Learned estimates of DFT results for possibly hypothetical materials.

compound; space group; method; plasma frequency [eV]
Zn5FeCo10Pt27; R-3m; ML-DFT (r2SCAN); 4.09
ScZrC; P-6m2; ML-DFT (r2SCAN); 2.91
Cs3Ag2CuF9; P-3m1; ML-DFT (r2SCAN); 1.28
Ba5ZrRu2PtO13; I4/mmm; ML-DFT (r2SCAN); 1.72
TaNb2O6; P42/mnm; ML-DFT (r2SCAN); 2.24
Sc5Ag; C2/m; ML-DFT (r2SCAN); 2.38
La7Zn3Co5Ge5; P4_2/nmc; ML-DFT (r2SCAN); 1.57
Y2CuZnGa2; P3m1; ML-DFT (r2SCAN); 3.67
Sc3CoTc; C2/m; ML-DFT (r2SCAN); 2.37
Ti2TaSi; Cmcm; ML-DFT (r2SCAN); 3.21
TaCo2B; P-4; ML-DFT (r2SCAN); 1.14
VSb2Fe9; Cm; ML-DFT (r2SCAN); 3.19